# A fitted model's guesses (not first-principles results)

formula & symmetry & theory & hole mass (along c) [m_e] \\
\hline
Ba$_{2}$InAlO$_{5}$ & Pc, No. 7 & ML-r²SCAN & 1.6 \\
Zn$_{2}$La$_{2}$O$_{5}$ & R3m, No. 160 & ML-r²SCAN & 4 \\
ordered GaTe$_{0.25}$Se$_{0.75}$ & P6$_{3}$mc, No. 186 & ML-r2SCAN+rVV10 & 0.23 \\
Mg$_{3}$CaBr$_{8}$ & R$\bar{3}$m, No. 166 & ML-r2SCAN+U+rVV10 & 1.0 \\
Ta$_{3}$Cl$_{4}$F$_{4}$ & R$\bar{3}$m, No. 166 & ML-r2SCAN+rVV10 & 13 \\
Cs3K3Se4S2 & P-62m & ML-r2SCAN+rVV10 & 1.1 \\
SrYO(BO$_{3}$) & Pnma, No. 62 & ML-r²SCAN & 4 \\
Sr3PbFe2O8 & P-3m1 & ML-r2SCAN+U & 6 \\
Sr$_{3}$Sn$_{2}$S$_{7}$ & Pbam, No. 55 & ML-r²SCAN & 1.7 \\
SrBeSbH & P3m1, No. 156 & ML-r²SCAN & 1.5 \\
BaIn2YO5 & Immm & ML-r2SCAN+U & 1.3 \\
BaGa(BO3)Cl2 & P63/m & ML-r²SCAN & 5 \\
SrTa2N4 & Cmcm & ML-r2SCAN+rVV10 & 0.6 \\
Sr2NiF8 & C2/m & ML-r2SCAN+U & 5 \\
GeZnSeS & R3m & ML-r²SCAN & 0.7 \\
W(AsO$_{4}$)$_{2}$ & P$\bar{3}$m1, No. 164 & ML-r2SCAN+rVV10 & 8 \\
ordered Zn$_{0.75}$Cd$_{0.25}$Se & Pmn2$_{1}$, No. 31 & ML-r2SCAN+rVV10 & 1.3 \\
NiMnWO6 & P42nm & ML-r2SCAN+U & 4 \\
LiNb$_{2}$F$_{11}$ & Ibam, No. 72 & ML-r²SCAN & 17 \\
Na$_{4}$ThW$_{4}$O$_{16}$ & I4$_{1}$/a, No. 88 & ML-r²SCAN & 14 \\
Ba$_{16}$Hg$_{4}$Te$_{8}$IBr$_{3}$ & P$\bar{1}$, No. 2 & ML-r2SCAN+rVV10 & 4 \\
Ba$_{5}$CaS$_{6}$ & C2/m, No. 12 & ML-r2SCAN+rVV10 & 0.9 \\
ordered In$_{0.875}$Al$_{0.125}$As & I$\bar{4}$2m, No. 121 & ML-r2SCAN+rVV10 & 0.5 \\
Mg$_{3}$Co$_{2}$O$_{7}$ & Cmc2$_{1}$, No. 36 & ML-r2SCAN+U & 6 \\
Rb$_{3}$Pa$_{2}$UAs$_{6}$ & C2/m, No. 12 & ML-r2SCAN+rVV10 & 8 \\
Na2ZnPH & P21/m & ML-r²SCAN & 2.5 \\
C4 La1 Na1 O8 & Cmcm & ML-r²SCAN & 5 \\
BaNa$_{2}$TlGaTe$_{5}$ & P2$_{1}$, No. 4 & ML-r2SCAN+rVV10 & 1.0 \\
NaBaScF$_{6}$ & P$\bar{3}$1c, No. 163 & ML-r2SCAN+rVV10 & 10 \\
Ru(NH3)2(NO)Cl3 & P21/c & ML-r2SCAN+rVV10 & 5 \\
CsNa$_{2}$SbO$_{4}$ & Cc, No. 9 & ML-r²SCAN & 12 \\
Sr$_{3}$Au$_{2}$O$_{6}$ & R$\bar{3}$c, No. 167 & ML-r²SCAN & 2.2 \\